# Predictions of a model fitted to DFT for materials that may not exist (not simulated directly)

Calculations on Yb in contact with AlGaN2(0001) with ML-r2SCAN yield an interface energy E_int of 0.1 J/m^2.
With ML-r2SCAN, we obtain for the (100) Li3KTa2Nb2O12 surface [Pn-3, no. 201] an ionization potential (IP) of 5.7 eV.
With ML-r2SCAN+rVV10, we obtain for amorphous As8Ge5S79Te8 (remark: a learned potential made the glass) an E_form of 0.0 eV/atom.
Calculations on W5Ru6Ir [Immm] with ML-r2SCAN yield a plasma frequency ωp of 4.4 eV.
With ML-r2SCAN, we obtain for a-Ti0.38Al0.33Hf0.29O1.835 (remark: a learned potential made the glass) a static dielectric constant of 18.
Calculations on R-3c Al2O3(11-23) covered by Pm-3m ScAl3(110) with ML-r2SCAN+rVV10 with HSE06 band edges (remark: this method failed a lab check) yield an Ec − EF at the interface of 3.5 eV.
With ML-r2SCAN, we obtain for CaSi2 on β-Ga2O3(-201) an interface energy E_int of -3.7 J/m^2.
Calculations on LaHCl2 [C2/m] with ML-r2SCAN+D4 yield a predicted energy gap of 4.5 eV.
With ML-r2SCAN+rVV10, we obtain for P-31m CaSb2O6(10-11) on P21/m HfTe3(001), lattice match 2 (remark: this method failed a lab check) an interface separation energy of 0.3 J/m^2.
With ML-HSE06, we obtain for BaCaZnTe3 [Pnma, no. 62] a predicted energy gap of 2.0 eV.
With ML-r2SCAN+rVV10, we obtain for P63/mmc Dy(10-10) on Cmce Bi2TeO6(010) (remark: this method failed a lab check) an interface separation energy of 5.8 J/m^2.
With ML-DD-RSH-CAM with spin-orbit coupling, we obtain for Na2HfTeO6 [R3, no. 146] a predicted energy gap of 6.7 eV.